Surrogate-model predictions

| Crystal | Theory | Remark | Separation work [J m-2] |
|---|---|---|---|
| Ba<sub>3</sub>TiS<sub>5</sub>(001) with a LaGa<sub>2</sub>(10-12) overlayer | ML-r2SCAN+rVV10 | this method failed a lab check: work of separation | 1.5 |